Estimated by a model fitted to DFT

Q: What does surrogate r²SCAN+rVV10 give for R-3 Ba2BiSbO6(01-12) on Pna21 ZnCl2(010)?
A: The ideal work of separation (W$_{sep}$) is 1.4 J m-2.

Task: estimate the surrogate r²SCAN+rVV10 result for Fd-3m ZrW2(100) on Pm-3n Nb3Au(100).
Answer: ideal work of separation (W$_{sep}$) 5.9 J m-2